Please note that all values here are machine-learned estimates of the indicated method's results, not actual calculations or measurements. Some random noise has been added.

Going by ML-estimated r²SCAN, the segregation energy (final minus initial energy as the dopant leaves the semiconductor interior for the best interface site) for interstitial tantalum at the interface that Si(110) forms with ErSi (CrB type) (remark: an idealized interface) should be -1.5 eV.
The ML-estimated r²SCAN functional places the best-site segregation energy for a substitutional nitrogen atom at the interface of Si(110) with an overlayer of Y (hcp) (remark: an idealized interface) at -2.3 eV.
System: an interstitial tantalum atom where HfC meets Ge(111) (remark: an idealized interface); functional: ML-estimated r²SCAN; segregation energy (best interface site versus semiconductor bulk, negative values favour pile-up): -3.7 eV.
The segregation energy (final minus initial energy as the dopant leaves the semiconductor interior for the best interface site) obtained with ML-estimated r²SCAN for an interface between Pt2Si and Si(110) containing the aluminum interstitial (remark: an idealized interface) is -2.4 eV.
ML-estimated r²SCAN puts the segregation energy (minimum dopant energy over interface sites minus its energy within the semiconductor) for the C_Si substitutional defect at the interface between YGe and Si(111) (remark: an idealized interface) at about -0.9 eV.
The table lists the ML-estimated r²SCAN interfacial segregation energy (energy at the preferred interface site, taking the semiconductor interior as zero) for substitutional phosphorus at the interface of SiGe(001) with an overlayer of Ti2Pd3 (relaxed from COD 1522188) (remark: an idealized interface) as -0.86 eV.
In ML-estimated r²SCAN, the segregation energy (energy change on moving the dopant from inside the semiconductor to its most stable interface site) associated with a single zinc interstitial at the Si(110) face beneath a layer of Pt2Si (remark: an idealized interface) is about -1.5 eV.
We report the ML-estimated r²SCAN segregation energy (energy change on moving the dopant from inside the semiconductor to its most stable interface site) for a single bismuth atom replacing Si at the interface of Re (hcp) on Si(111) (remark: an idealized interface) as -1.2 eV.
Method: ML-estimated r²SCAN; property: segregation energy (minimum dopant energy over interface sites minus its energy within the semiconductor); structure: one nickel atom in an interstitial position sitting between the Lu2O3 film and the Ge(001) surface (remark: an idealized interface; a learned potential made the glass); value: -0.7 eV.
Density functional theory with ML-estimated r²SCAN puts the segregation energy per dopant atom for the carbon-on-Si substitution at the interface of Si(110) with an overlayer of Be (hcp) (remark: an idealized interface) at about -0.8 eV.
The value we adopt for the ML-estimated r²SCAN minimum segregation energy (interface minus semiconductor interior, at the most favourable site) of a single palladium interstitial at an interface site in the Ga0.7La0.3O1.5/Si(001) stack (remark: an idealized interface; a learned potential made the glass) is -0.3 eV.
The ML-estimated r²SCAN data give the interface segregation energy (lowest-energy interface site minus semiconductor bulk site) for interstitial cobalt at the interface of BaGe on Si(111) (remark: an idealized interface) as about -1.39 eV.
Method: ML-estimated r²SCAN; property: bulk-to-interface transfer energy (dopant energy at the best interface site minus that in the semiconductor); structure: one sodium atom in an interstitial position where CaSi meets Ge(001) (remark: an idealized interface); value: -0.9 eV.
The ML-estimated r²SCAN prediction for the dopant segregation energy (best interface site relative to the semiconductor interior, negative if the interface is preferred) of a substitutional tin atom in the interfacial region of PdSi/Si(110) (remark: an idealized interface) is about -0.4 eV.
In the ML-estimated r²SCAN description of one titanium atom in an interstitial position at the interface of Si(001) with an overlayer of TaS2 (remark: an idealized interface), the bulk-to-interface segregation energy is about -3.4 eV.
According to ML-estimated r²SCAN, the segregation energy (minimum dopant energy over interface sites minus its energy within the semiconductor) for substitutional tin on the Si site located at the Si(001)/NbAu2 boundary (remark: an idealized interface) equals -0.4 eV.
With exchange and correlation described by ML-estimated r²SCAN, the interface segregation energy (referenced to the dopant inside the semiconductor, negative if the best interface site attracts it) for substitutional carbon sitting between the ZrGe2 film and the Ge(001) surface (remark: an idealized interface) is about 0.0 eV.
Evaluating the interfacial dopant segregation energy for an interface between PdGe and Si(001) containing a single iron interstitial (remark: an idealized interface) with ML-estimated r²SCAN gives -1.7 eV.
